Estimates for ideal, clean interfaces

We ran estimated r2SCAN+rVV10 on Ni$_{3}$S$_{2}$(10$\bar{1}$1) on top of SrHfO$_{3}$(010) (remark: this method failed a lab check: work of separation) and found that its separation work is 1.44 J m-2.

When PbI$_{2}$(0001) on top of KNdS$_{2}$(10$\bar{1}$1) is calculated with estimated r2SCAN+rVV10, the separation work is 0.18 J m-2.

We ran estimated r2SCAN+rVV10 on P63/mmc Ti3Al(0001) on P6/mmm YB2(10-10) and found that its separation work is 5.09 J m-2.

When Bi(0001) in contact with ZrO$_{2}$(001) (tetragonal zirconia structure) is calculated with estimated r2SCAN+rVV10 (remark: this method failed a lab check: a work of adhesion's change between two substrates), the ideal work of separation (W$_{sep}$) is 0.34 J m-2.

When BaMoO$_{3}$(111) on top of Ti$_{3}$Ge(101) is calculated with estimated r2SCAN+rVV10, the separation work is 3 J m-2.

When R-3m KLaTe2(10-14) on P3221 SiO2(10-11) is calculated with estimated r2SCAN+rVV10, the separation work is 1.29 J m-2.

We ran estimated r2SCAN+rVV10 on Mo$_{3}$Ge(100) on top of YAg(100) and found that its separation work is 3.45 J m-2.

We ran estimated r2SCAN+rVV10 on Ti$_{3}$SiC$_{2}$(0001) on top of ZrSi(010) and found that its separation work is 4.17 J m-2.

We ran estimated r2SCAN+rVV10 on SrHg(100) on top of Nb$_{2}$Se$_{3}$(10$\bar{1}$) and found that its separation work is 1.55 J m-2.

We ran estimated r2SCAN+rVV10 on R32 Ni3Se2(01-12) on Pm-3m BaSnO3(110) (remark: this method failed a lab check: work of separation) and found that its separation work is 1.2 J m-2.

When NbPd$_{3}$(101) on top of tetragonal HfO$_{2}$(101) is calculated with estimated r2SCAN+rVV10 (remark: this method failed a lab check: work of separation), the separation work is 2.06 J m-2.

We ran estimated r2SCAN+rVV10 on Ni(001) on Zr-ended CaZrO3(010) (orthorhombic perovskite structure) (remark: this method failed a lab check: a work of adhesion's change between two substrates) and found that its ideal work of separation (W$_{sep}$) is 1.85 J m-2.

We ran estimated r2SCAN+rVV10 on V$_{3}$S(110) on top of ZrMo$_{2}$O$_{8}$(001) (remark: this method failed a lab check: work of separation) and found that its separation work is 2.3 J m-2.

We ran estimated r2SCAN+rVV10 on NiSb(10$\bar{1}$0) on top of ScRh$_{3}$(100) and found that its separation work is 2.79 J m-2.

When P63/mmc Mg(0001) on Pnma CaTiO3(100) is calculated with estimated r2SCAN+rVV10 (remark: this method failed a lab check: work of separation), the separation work is 1.02 J m-2.

When ScB$_{12}$(100) on top of CaWO$_{4}$(001) is calculated with estimated r2SCAN+rVV10 (remark: this method failed a lab check: work of separation), the separation work is 1.39 J m-2.

When Ta$_{3}$N$_{5}$(001) on top of Gd$_{3}$GaO$_{6}$(110) is calculated with estimated r2SCAN+rVV10, the separation work is 1.5 J m-2.

We ran estimated r2SCAN+rVV10 on AuSn(0001) on top of Ti$_{5}$Si$_{3}$(0001) and found that its separation work is 3.41 J m-2.

When KMgF$_{3}$(100) on top of CaMg$_{2}$Sb$_{2}$(0001) is calculated with estimated r2SCAN+rVV10, the separation work is 0.74 J m-2.

When P4/mbm V3B2(100) on Fd-3m LaRu2(111) is calculated with estimated r2SCAN+rVV10, the separation work is 4.22 J m-2.

When HgIn(01$\bar{1}$2) on top of HfH$_{2}$(101) is calculated with estimated r2SCAN+rVV10, the separation work is 1.54 J m-2.

We ran estimated r2SCAN+rVV10 on P3121 BaZnO2(01-12) on Pm-3m KZnF3(110) and found that its separation work is 1.2 J m-2.

We ran estimated r2SCAN+rVV10 on Sr(111) in contact with TaC(110) (rock salt type) (remark: this method has passed no lab check, and failed one on pairs that react) and found that its ideal work of separation (W$_{sep}$) is 2.77 J m-2.

We ran estimated r2SCAN+rVV10 on TiN(100) on top of LaMg(110) and found that its separation work is 1.59 J m-2.